Estimated by a model fitted to DFT

Task: estimate the ML-estimated r2SCAN+rVV10 result for I4/mmm In(110) on top of P42/mnm TiO2(101) (remark: this method failed a lab check: work of separation).
Answer: separation work 0.6 J/m²

Task: estimate the ML-estimated r2SCAN+rVV10 result for the Au(111)–LaPO4(010) (monazite structure) interface (remark: this method failed a lab check: a work of adhesion's change between two substrates).
Answer: ideal work of separation (W_sep) 0.5 J/m²

Q: What does ML-estimated r2SCAN+rVV10 give for P-3m1 Ta2C(0001) on Fm-3m SrCl2(111) (remark: this method failed a lab check: work of separation)?
A: The separation work is 0.7 J/m².

Task: estimate the ML-estimated r2SCAN+rVV10 result for P4/mmm SrNb4O6(001) on Fm-3m Au(100).
Answer: separation work 1.8 J/m²

Q: What does ML-estimated r2SCAN+rVV10 give for P-3m1 La2O3(0001) on top of P63/mmc K3P(10-10)?
A: The separation work is 0.3 J/m².

Q: What does ML-estimated r2SCAN+rVV10 give for Pm-3m HoRh(110) on top of I4/mcm Co2B(101)?
A: The separation work is 3.8 J/m².

Task: estimate the ML-estimated r2SCAN+rVV10 result for P63/mmc Co(10-11) on Cmcm InVO4(010) (remark: this method failed a lab check: work of separation).
Answer: separation work 1.7 J/m²

Q: What does ML-estimated r2SCAN+rVV10 give for Cmcm TiSi2(010) on Pm-3m MgAu(100)?
A: The separation work is 2.3 J/m².

Q: What does ML-estimated r2SCAN+rVV10 give for P4/mmm MnPd(101) on Fm-3m Pd(100)?
A: The separation work is 3.9 J/m².

Task: estimate the ML-estimated r2SCAN+rVV10 result for P63/mmc Hf(10-10) on P63mc CdS(10-10) (remark: this method failed a lab check: work of separation).
Answer: separation work 2.3 J/m²

Task: estimate the ML-estimated r2SCAN+rVV10 result for Cmcm NbB(001) on Fm-3m Ir2P(110).
Answer: separation work 4.3 J/m²

Task: estimate the ML-estimated r2SCAN+rVV10 result for Fm-3m Co2FeAl(111) on top of P4/nmm BaZrN2(001) (remark: this method failed a lab check: work of separation).
Answer: separation work 1 J/m²

Q: What does ML-estimated r2SCAN+rVV10 give for P63/mmc Ti2GaC(10-10) on Pnma YAlO3(001) (remark: this method failed a lab check: work of separation)?
A: The separation work is 1.5 J/m².

Q: What does ML-estimated r2SCAN+rVV10 give for P6/mmm LaZn5(11-21) on top of P6/mmm YCu5(10-10)?
A: The separation work is 2.4 J/m².

Q: What does ML-estimated r2SCAN+rVV10 give for the CuZn(110)–V2O5(001) (shcherbinaite structure) interface (remark: this method failed a lab check: a work of adhesion's change between two substrates)?
A: The ideal work of separation (W_sep) is 1.1 J/m².

Task: estimate the ML-estimated r2SCAN+rVV10 result for R-3m SrCN2(01-12) on top of P63mc ZnO(11-20).
Answer: separation work 0.9 J/m²

Q: What does ML-estimated r2SCAN+rVV10 give for Pnma ZrGe(001) on top of Fm-3m Ac(100)?
A: The separation work is 2.1 J/m².

Q: What does ML-estimated r2SCAN+rVV10 give for Fd-3m TiW(110) [bcc (110)] on top of Pm-3m MgAg(100)?
A: The separation work is 2.7 J/m².

Task: estimate the ML-estimated r2SCAN+rVV10 result for Fm-3m Na2O(110) on I-42d CuGaS2(110).
Answer: separation work 1.5 J/m²

Q: What does ML-estimated r2SCAN+rVV10 give for P63/mcm Zr5Si3(10-10) on top of F-43m InSb(110) (remark: this method failed a lab check: work of separation)?
A: The separation work is 2 J/m².

Task: estimate the ML-estimated r2SCAN+rVV10 result for P6222 NbGe2(10-10) on top of C2/m Ni3Sn4(100).
Answer: separation work 2.9 J/m²

Q: What does ML-estimated r2SCAN+rVV10 give for Fd-3m LaPt2(100) on top of Fm-3m RaF2(111) (remark: this method failed a lab check: work of separation)?
A: The separation work is 1.3 J/m².

Task: estimate the ML-estimated r2SCAN+rVV10 result for P63/mmc Sr(10-10) on top of P63/mmc Be(0001).
Answer: separation work 1.9 J/m²

Q: What does ML-estimated r2SCAN+rVV10 give for P-3m1 HfTe2(0001) on top of R-3m Al4C3(0001) (remark: this method failed a lab check: work of separation)?
A: The separation work is 0.4 J/m².

Task: estimate the ML-estimated r2SCAN+rVV10 result for P-3m1 BaMg2Bi2(10-11) on top of F-43m LiZnN(110).
Answer: separation work 1.1 J/m²

Task: estimate the ML-estimated r2SCAN+rVV10 result for P-3m1 CaZn2As2(0001) on top of R-3m TlErS2(0001).
Answer: separation work 0.4 J/m²

Q: What does ML-estimated r2SCAN+rVV10 give for the Ca(111)–KBr(001) (rock salt structure) interface (remark: this method failed a lab check: a work of adhesion's change between two substrates)?
A: The ideal work of separation (W_sep) is 0.2 J/m².

Q: What does ML-estimated r2SCAN+rVV10 give for Pnma PtGe(001) on Pm-3m FeCo(110)?
A: The separation work is 2.9 J/m².

Task: estimate the ML-estimated r2SCAN+rVV10 result for I41/amd ScPO4(110) on Cmce KO(111).
Answer: separation work 0.4 J/m²

Q: What does ML-estimated r2SCAN+rVV10 give for P6/mmm HfB2(11-20) on top of Im-3m V(100)?
A: The separation work is 5.2 J/m².

Task: estimate the ML-estimated r2SCAN+rVV10 result for Fm-3m Co(100) on top of P42/mnm TiO2(100) (remark: this method failed a lab check: work of separation).
Answer: separation work 1.3 J/m²

Q: What does ML-estimated r2SCAN+rVV10 give for C2/m CuAl(10-1) on P63/mmc Ta2AlC(0001)?
A: The separation work is 4.1 J/m².